Values estimated by a neural network (not calculations):

Formula  Symmetry  Case  Method  Remark  Result
Bi6WO12  R-3  Cl on O's site, in the growth that favours it most  ML-r2SCAN+rVV10 with HSE06 band edges  further charges may be stable  E_form (EF at midgap) 1.6 eV
cubic TaAlBa2O6 (110)  Fm-3m  -  ML-r²SCAN  -  ionization energy 6.0 eV
hexagonal Nb4AlC3(0001)/cubic Rb2Te(111)  -  -  ML-r2SCAN+rVV10 with HSE06 band edges  this method failed a lab check  electron Schottky barrier -0.1 eV
tetragonal Ga3Co4Fe (111)  P4/mmm  -  ML-r²SCAN  -  surface formation energy 2.1 J/m²
C16H16ClNO2  P-1  -  ML-HSE  -  estimated bandgap energy 3.8 eV
orthorhombic HfGeSe4 (110)  Cmc21  -  ML-r²SCAN  -  surface formation energy 0.2 J/m²
Sc10V6Cr4Ga5O40  C2/m  -  ML-r²SCAN  -  estimated bandgap energy 0.4 eV
4H-SiC channel with an a-Ga0.8Si0.2O1.6 dielectric  -  -  ML-r2SCAN with hybrid band edges  a learned potential made the glass; this method failed a lab check  CBO (Ga0.8Si0.2O1.6 − 4H-SiC) -0.5 eV
rhombohedral ZnSiO3  R3c  nitrogen replacing oxygen  ML-HSE  further charges may be stable  (0/-) defect level above the top of the valence band 2.0 eV
melt-quenched amorphous 89SnO2–11GeO2 (mol%)  -  -  ML-r2SCAN+rVV10  a learned potential made the glass  volumetric mass density 6.3 g cm⁻³
NiGaS2Cl  R3m  (11-20) surface  ML-r2SCAN+rVV10  -  surface formation energy 0.9 J/m²
Pt7PdSb8  P-1  Pt and Pd on each other's sites, charge: 0  ML-r²SCAN  -  formation energy of a close antisite pair 0.2 eV
orthorhombic PbGeSe3  Pnma  Pb/Ge site exchange, charge: 0  ML-r2SCAN+rVV10  -  formation energy of a close antisite pair 1.7 eV
tetragonal Ag2La2O2TeSe  P4mm  fluorine replacing oxygen  ML-r2SCAN with HSE06 band edges  further charges may be stable  (+/0) defect level above the top of the valence band 2.0 eV
trigonal Fe2TcTi3 (01-11)  P-3m1  -  ML-RPBE  -  adsorption energy of atomic chlorine at the GGA-RPBE level -2.2 eV
AlAs0.8125P0.1875/AlAs0.6875P0.3125 on GaAs(001)  -  -  ML-HSE06 with spin–orbit coupling  this method failed a lab check  CBO (AlAs0.6875P0.3125 − AlAs0.8125P0.1875) -0.1 eV